Approximate values from a learned model for materials that may not exist (not calculations).

[ML-r2SCAN+rVV10] film of YRh2 (111) (Fd-3m) on RbAlF4 (001) (P4/mbm), coincidence cell 2: shortest nearest-neighbour distance across the interface = 2.3 Å
[ML-r2SCAN+rVV10] film of Bi4Se3 (0001) (R-3m) on Cu15Si4 (110) (I-43d): shortest nearest-neighbour distance across the interface = 2.4 Å
[ML-r2SCAN+rVV10] film of CoSi2 (110) (Fm-3m) on Ba4Ta2O9 (0001) (P6_3/m): shortest nearest-neighbour distance across the interface = 3.3 Å
[ML-r2SCAN+rVV10] film of BiNbO4 (010) (Pnna) on HfO2 (100) (P4_2/nmc): shortest nearest-neighbour distance across the interface = 2.1 Å
[ML-r2SCAN+rVV10] Fm-3m Ag(100) on 6H SiC(10-10): shortest nearest-neighbour distance across the interface = 2.2 Å
[ML-r2SCAN+rVV10] film of TaC (100) (Fm-3m) on ScPtSb (100) (F-43m): shortest nearest-neighbour distance across the interface = 2.2 Å
[ML-r2SCAN+rVV10] film of ZnO (0001)A (P6_3mc) on MoTe2 (0001) (P6_3/mmc): shortest nearest-neighbour distance across the interface = 2.7 Å
[ML-r2SCAN+rVV10] film of Ni3Sn4 (100) (C2/m) on Nb5Te4 (110) (I4/m): shortest nearest-neighbour distance across the interface = 2.4 Å